Machine-learning estimates, not calculations

bixbyite In₂O₃, complex formed by a La dopant on an In site and interstitial O by ML-HSE06 → binding energy of the complex (energy released on pairing) for Fermi level at the host's own trapped hole's level 0.27 eV
4H-SiC, Ca diffusing interstitially, +2 charge state by surrogate r2SCAN → migration barrier 2.33 eV
monoclinic ZrO₂, complex formed by a Ta dopant on a Zr site and Fe in an interstitial position by estimated HSE06 (remark: shallow levels aren't counted) → (+1/+2) level relative to the valence band maximum 3.41 eV